# ML estimates for known or invented materials (not first-principles results)

Crystal  Symmetry  Method  Elastic stiffness constant C13 [GPa]
orthorhombic CaLaIn4  Imm2, orthorhombic  ML-r2SCAN  31
tetragonal MoTc2Si  P42/mmc, tetragonal  ML-r2SCAN  196